Estimates for ideal, clean interfaces

- Im-3m Nb(100) on R-3c TeO3(01-12): surrogate r2SCAN+rVV10 (remark: this method failed a lab check: work of separation) work of separation 7.6 J/m²
- I4/mmm La2O2Te(103) on Pm-3m RbHgF3(110): surrogate r2SCAN+rVV10 work of separation 1.35 J/m²
- cubic Au(111) on a cubic TbAs(100) substrate: surrogate r2SCAN+rVV10 work of separation 1.57 J/m²
- tetragonal Hf2Si(211) on an orthorhombic PdSi(101) substrate: surrogate r2SCAN+rVV10 work of separation 3.18 J/m²
- cubic YZn(100) on a cubic YH2(110) substrate: surrogate r2SCAN+rVV10 work of separation 1.98 J/m²
- orthorhombic CaTiO3(100) on a cubic GaN(110) substrate: surrogate r2SCAN+rVV10 work of separation 1.65 J/m²
- cubic TiRe(110) on a monoclinic SrBi2O4(100) substrate: surrogate r2SCAN+rVV10 (remark: this method failed a lab check: work of separation) work of separation 1.52 J/m²
- orthorhombic LaGaO3(001) on a cubic GaN(110) substrate: surrogate r2SCAN+rVV10 work of separation 2.49 J/m²
- tetragonal NbGa3(001) on an orthorhombic GeSe(001) substrate: surrogate r2SCAN+rVV10 (remark: this method failed a lab check: work of separation) work of separation 0.95 J/m²
- tetragonal TiAl(101) on a tetragonal AlGaAs2(100) [zincblende (110)] substrate: surrogate r2SCAN+rVV10 (remark: this method failed a lab check: work of separation) work of separation 1.93 J/m²
- rhombohedral Sb(0001) on a hexagonal CrSb(0001) substrate: surrogate r2SCAN+rVV10 work of separation 1.8 J/m²
- film of Ca(111) on PbWO4(001): surrogate r2SCAN+rVV10 (remark: this method failed a lab check: a work of adhesion's change between two substrates) work of separation 1.48 J/m²
- hexagonal YCu5(0001) on a tetragonal SeO2(100) substrate: surrogate r2SCAN+rVV10 (remark: this method failed a lab check: work of separation) work of separation 2.7 J/m²
- cubic Rb2PtCl6(100) on a tetragonal Y2Ge2O7(001) substrate: surrogate r2SCAN+rVV10 work of separation 0.32 J/m²
- cubic LaPb3(100) on a cubic HoHg(100) substrate: surrogate r2SCAN+rVV10 work of separation 2.12 J/m²
- hexagonal Ru(0001) on an orthorhombic Cu2SnTe3(121) substrate: surrogate r2SCAN+rVV10 work of separation 2.56 J/m²
- cubic AlP(110) on a tetragonal ZnGeP2(110) substrate: surrogate r2SCAN+rVV10 work of separation 2.18 J/m²
- Cmcm ZrSi2(021) on Pnma TiSi(210): surrogate r2SCAN+rVV10 work of separation 2.55 J/m²
- cubic YSe(100) on an orthorhombic LiC(011) substrate: surrogate r2SCAN+rVV10 (remark: this method failed a lab check: work of separation) work of separation 0.72 J/m²
- cubic ThSe(100) on an orthorhombic Pb2OClF(111) substrate: surrogate r2SCAN+rVV10 (remark: this method failed a lab check: work of separation) work of separation 1.07 J/m²
- tetragonal BaTiO3(110) on an orthorhombic PbZrO3(001) substrate: surrogate r2SCAN+rVV10 work of separation 1.27 J/m²
- cubic Au(111) on a cubic Na(111) substrate: surrogate r2SCAN+rVV10 work of separation 1.58 J/m²
- I4/m Nb4N5(001) on P4/mcc TaTe4(100): surrogate r2SCAN+rVV10 work of separation 0.94 J/m²
- rhombohedral AlF3(11-20) on a rhombohedral RbPrSe2(10-11) substrate: surrogate r2SCAN+rVV10 work of separation 0.5 J/m²
- P-3m1 CaMg2Bi2(0001) on P63/mmc WS2(0001): surrogate r2SCAN+rVV10 work of separation 0.44 J/m²
- cubic TaN(100) on an orthorhombic KAuO2(001) substrate: surrogate r2SCAN+rVV10 (remark: this method failed a lab check: work of separation) work of separation 0.27 J/m²
- Fm-3m Cu(110) on Fm-3m Al(111): surrogate r2SCAN+rVV10 work of separation 3.17 J/m²
- P42/mnm IrO2(100) on Pnma YScO3(001): surrogate r2SCAN+rVV10 (remark: this method failed a lab check: work of separation) work of separation 3.58 J/m²
- Fm-3m Fe3Al(110) on P-4m2 AlInP2(100) [zincblende (110)]: surrogate r2SCAN+rVV10 (remark: this method failed a lab check: work of separation) work of separation 2.27 J/m²
- P63/mmc Pt2B(10-10) on Pm-3m TmTl(111): surrogate r2SCAN+rVV10 work of separation 3.16 J/m²
- cubic Cu(110) on an orthorhombic PtGe(001) substrate: surrogate r2SCAN+rVV10 work of separation 2.68 J/m²
- Pnma GeSe(001) on Pa-3 SrN2O6(110): surrogate r2SCAN+rVV10 work of separation 0.19 J/m²